Surrogate-model predictions

Crystal & Symmetry & Case & Theory & Result \\
\hline
wurtzite GaN & P63mc & substitutional Ca on the Ga site immediately neighbouring substitutional Nb on the Ga site & ML-predicted HSE06 & binding energy for Ca_Ga(-1) + Nb_Ga(+1) → Ca_Ga–Nb_Ga(0) 0.72 eV \\
theta-Al2O3 & C2/m & Ca in place of one Al atom next to a Ca_Al substitution & ML-estimated HSE06 & binding energy (positive if they attract) (Ca_Al(-1) + Ca_Al(-1) → Ca_Al–Ca_Al(-2)) -0.52 eV \\